Estimated by a model fitted to DFT

- hexagonal Cd(0001) deposited on orthorhombic MgB7(001): ML-predicted r2SCAN+rVV10 (remark: this method failed a lab check: work of separation) work of separation (WoS) 1.56 J/m^2
- orthorhombic Nb5B6(010) deposited on pyrochlore Gd2Ti2O7(100): ML-predicted r2SCAN+rVV10 (remark: this method failed a lab check: work of separation) work of separation (WoS) 1.94 J/m^2